These calculated values have been blurred a little, so none is exact.

For the ZrSiSe–1L MoSi2N4 interface (remark: this method failed a lab check: a barrier's change between two contacts, against spectra), the hole barrier at the approximate r2SCAN+rVV10 with HSE06 band edges level of theory is 1.09 eV.
For C migration by the vacancy mechanism in TiO2 (I41/amd, anatase, on O's site, paired with a vacancy of O, charge 0), the upper bound on the migration barrier (in all three dimensions) expected from approximate r2SCAN is 1.7 eV.
In the case of the H_i-Ge_La associate in hexagonal La2O3 (No. 164) (remark: the host may rearrange around Ge_La–H_i(0)), the metastable transition level above valence band (0/-1) from approximate r2SCAN is 4.9 eV.
[approximate HSE06] The binding energy (positive if they attract) (between neutral defects) for the Mg_Ga-Cl_O associate in beta-Ga2O3 (No. 12) is 4.02 eV.
For Cl on O's site next to Li on Zn's site in wurtzite ZnO (P63mc) (remark: a level of Li_Zn(0) may be missing; Li_Zn probably holds its hole too weakly here), approximate HSE06 gives the binding energy (positive if they attract) (between neutral defects) as 3.17 eV.
With approximate HSE06 with spin–orbit coupling, the electron barrier from the first layer into the second for the AlP0.125As0.875/In0.3125Al0.625Ga0.0625As heterojunction (substrate: In0.6875Al0.3125P(110)) is about 0.15 eV.
The predicted electron barrier for V2AlC(0001) on top of Ar(100) (remark: this method failed a lab check: a barrier's change between two metals on one substrate), using approximate r2SCAN+rVV10 with HSE06 band edges, is 3.6 eV.
For the segregation energy from the bulk for Ga for Si in plane 2 (site 6, with 2 Ti and 4 Si as neighbours) at a contact of amorphous Ti0.50Si0.50 on Si, wide sample 3, the approximate r2SCAN (VASP, unrelaxed) value is about -1.08 eV.
If approximate HSE06 is used for Mg on B's site next to O on N's site in h-BN (P63/mmc), the resulting binding energy (positive if they attract) (Fermi level at mid-gap) is about 3.40 eV.
Checked the approximate r2SCAN top of the highest hop in which the guest moves for diffusion of the Zr_Au-V_Au complex in Au and got 1.6 eV.
Going by approximate r2SCAN (VASP, on a learned potential's structure, mesh ang: 24), the segregation energy per defect for a Σ5(210) grain boundary in Cu with O in hole 1 and O in hole 2, in a 2-fold cell should be about -1.2 eV.
